{"compound": "Cs2Li6HfTe6", "space_group": "R-3", "method": "ML-r²SCAN+rVV10", "formation energy from the elements [eV atom⁻¹]": -1.16}
{"compound": "In3Mn3F11", "space_group": "P1, No. 1", "method": "ML-r²SCAN+U", "formation energy from the elements [eV atom⁻¹]": -2.63}
{"compound": "AlLa3CaBaO8", "space_group": "Amm2, No. 38", "method": "ML-HSE06", "estimated band-gap energy [eV]": 4.34}
{"compound": "KNaPo4", "space_group": "C2/c", "method": "ML-HSE06", "formation energy from the elements [eV atom⁻¹]": -0.47}
{"compound": "interface of InAs with In0.25Al0.5625Ga0.1875As, strained to In0.81Al0.19As (001)", "method": "ML-HSE06 with spin–orbit coupling", "remark": "this method failed a lab check", "hole barrier from InAs into In0.25Al0.5625Ga0.1875As [eV]": 0.16}
{"compound": "MoAlSbO6", "space_group": "P-31c, No. 163", "method": "ML-r2SCAN", "total (electronic + ionic) dielectric constant": 17.0}
{"compound": "C2/c Y2SiO5(20-1) on Pnma Cs2S(100)", "method": "ML-r²SCAN+rVV10 with HSE06 band edges", "hole barrier from Y2SiO5 into Cs2S [eV]": -2.60}
{"compound": "Fm-3m BaS(100) on P4/nmm BiOI(001)", "method": "ML-r²SCAN+rVV10", "remark": "this method failed a lab check", "ideal work of separation [J/m^2]": 0.28}
{"compound": "Sc4CuAgSb9Ru3Au2", "space_group": "R-3m, No. 166", "method": "ML-r2SCAN", "shear modulus [GPa]": 34.0}
{"compound": "Zn8AgCa7O16", "space_group": "Pm, No. 6", "system": "O_i center", "method": "ML-HSE06", "remark": "further charges may be stable", "trap level Et − Ev (+1/0) [eV]": 0.36}
{"compound": "SnPd6Mn2", "space_group": "P-1, No. 2", "method": "ML-HSE06", "estimated band-gap energy [eV]": 0.00}
{"compound": "amorphous Se36W33Zr25Ge6 oxide", "method": "ML-r2SCAN", "remark": "a learned potential made the glass", "total dielectric constant (electronic + ionic)": 11.1}
{"compound": "Hf2MoMn3", "space_group": "R-3m", "method": "ML-r2SCAN", "estimated band-gap energy [eV]": 0.00}
{"compound": "VCaAs2O7", "space_group": "P2_1/c, No. 14", "method": "ML-r²SCAN+U and HSE06", "optical dielectric constant": 3.41}
{"compound": "PtSe2 monolayer in contact with TiN (100)", "method": "ML-r²SCAN+rVV10 with HSE06 band edges", "remark": "this method failed a lab check", "electron Schottky barrier [eV]": 0.49}
{"compound": "Ga3LaCaS7", "space_group": "P2_1, No. 4", "system": "Mg_i center, in the growth that favours it most", "method": "ML-r²SCAN with HSE06 band edges", "remark": "further charges may be stable", "formation energy ΔEf with the Fermi level at the center of the bandgap [eV]": 1.11}
{"compound": "Pd2BiNaF8", "space_group": "I422, No. 97", "method": "ML-r2SCAN", "formation energy from the elements [eV atom⁻¹]": -2.06}
{"compound": "rhombohedral Y6WO12 (10-11) deposited on cubic GaN (100)", "method": "ML-r²SCAN+rVV10", "remark": "this method failed a lab check", "ideal work of separation [J/m^2]": 2.99}
{"compound": "Ag3PtPd4", "space_group": "C2/m, No. 12", "method": "ML-r2SCAN", "ωp [eV]": 4.70}
{"compound": "MoNb3TmS8", "space_group": "Cmcm, No. 63", "method": "ML-HSE06", "optical dielectric constant": 11.0}
{"compound": "Sc2O3–Lu2O3 glass (92 mol% Sc2O3, 8 mol% Lu2O3)", "method": "ML-r²SCAN with HSE06's shift", "remark": "a learned potential made the glass; this method failed a lab check", "estimated optical band gap (Tauc) [eV]": 5.35}
{"compound": "SnO2–TeO2 glass (63 mol% SnO2, 37 mol% TeO2)", "method": "ML-r²SCAN+rVV10", "remark": "a learned potential made the glass", "formation energy [eV atom⁻¹]": -1.53}
{"compound": "PdSe2", "space_group": "R-3m, No. 166", "method": "ML-HSE06", "estimated band-gap energy [eV]": 0.00}
{"compound": "amorphous Si0.9Nd0.1O1.95 on Si", "method": "ML-r²SCAN with hybrid band edges", "remark": "a learned potential made the glass; this method failed a lab check; 4f levels left out", "ΔEc (Si0.9Nd0.1O1.95 minus Si) [eV]": 2.79}